Values estimated by a neural network for possibly hypothetical materials (not first-principles results)

Calculations on single-layer WS2 covered by amorphous Ho0.8Ta0.2O1.7 with ML-r2SCAN with hybrid band edges (remark: a learned potential made the glass; this method failed a lab check; 4f levels left out) yield a conduction-edge offset (Ho0.8Ta0.2O1.7 relative to WS2) of 2.79 eV.
With ML-r2SCAN with hybrid band edges, we obtain for GaAs covered by amorphous Si0.6Ga0.4O1.8 (remark: a learned potential made the glass; this method failed a lab check) a conduction-edge offset (Si0.6Ga0.4O1.8 relative to GaAs) of 1.93 eV.
With ML-r2SCAN with hybrid band edges, we obtain for amorphous Pr0.7Ge0.3O1.65 on GaN (remark: a learned potential made the glass; this method failed a lab check; 4f levels left out) a conduction-edge offset (Pr0.7Ge0.3O1.65 relative to GaN) of 1.59 eV.
With ML-r2SCAN with hybrid band edges, we obtain for GaN covered by amorphous Lu0.5Sr0.5O0.91N0.23 (remark: a learned potential made the glass; this method failed a lab check) a conduction-edge offset (Lu0.5Sr0.5O0.91N0.23 relative to GaN) of 0.85 eV.
Calculations on amorphous ZrO2 on monolayer MoS2 with ML-r2SCAN with hybrid band edges (remark: a learned potential made the glass; this method failed a lab check) yield a conduction-edge offset (ZrO2 relative to MoS2) of 1.84 eV.
Calculations on AlGaAs2 covered by amorphous HfO2 with ML-r2SCAN with hybrid band edges (remark: a learned potential made the glass; this method failed a lab check) yield a conduction-edge offset (HfO2 relative to AlGaAs2) of 1.33 eV.
Calculations on InAlAs2 covered by amorphous HfxSi1−xO2 (x = 0.9) with ML-r2SCAN with hybrid band edges (remark: a learned potential made the glass; this method failed a lab check) yield a conduction-edge offset (Hf0.9Si0.1O2 relative to InAlAs2) of 1.97 eV.
Calculations on 4H-SiC covered by amorphous Si0.8Ca0.2S1.8 with ML-r2SCAN with hybrid band edges (remark: a learned potential made the glass; this method failed a lab check) yield a conduction-edge offset (Si0.8Ca0.2S1.8 relative to 4H-SiC) of 1.64 eV.
With ML-r2SCAN with hybrid band edges, we obtain for GaN covered by amorphous HfxTi1−xO2 (x = 0.9) (remark: a learned potential made the glass; this method failed a lab check) a conduction-edge offset (Hf0.9Ti0.1O2 relative to GaN) of 1.55 eV.
With ML-r2SCAN with hybrid band edges, we obtain for GaN covered by amorphous B0.8Nb0.2O1.7 (remark: a learned potential made the glass; this method failed a lab check) a conduction-edge offset (B0.8Nb0.2O1.7 relative to GaN) of 2.03 eV.
Calculations on single-layer WS2 covered by amorphous Mg0.8Ta0.2O1.3 with ML-r2SCAN with hybrid band edges (remark: a learned potential made the glass; this method failed a lab check) yield a conduction-edge offset (Mg0.8Ta0.2O1.3 relative to WS2) of 2.62 eV.
With ML-r2SCAN with hybrid band edges, we obtain for 4H-SiC covered by amorphous Tb0.8Si0.2O1.6 (remark: a learned potential made the glass; this method failed a lab check; 4f levels left out) a conduction-edge offset (Tb0.8Si0.2O1.6 relative to 4H-SiC) of 0.65 eV.